Approximate values from a learned model for known or invented materials

Nb2LiC (No. 194) was studied in ML-DFT-r2SCAN, where its maximum phonon gap equals 243 1/cm.
Within ML-DFT-r2SCAN, the (101) surface of Ho6Ni2Pd (Immm) is found to have a direction-averaged surface stress (tensile positive) of 0.82 N/m.